A fitted model's guesses for known or invented materials.

When the (1 0 0) facet of Sr₂TaN₃ (Cmc2₁) is calculated with ML-r²SCAN, the surface energy per unit area is 0.76 J/m^2. When a film of β-W(100) on KYS₂(101̄4) is calculated with ML-r2SCAN+rVV10 (remark: this method failed a lab check), the work per unit area to separate the interface into two free surfaces is 1.61 J/m^2.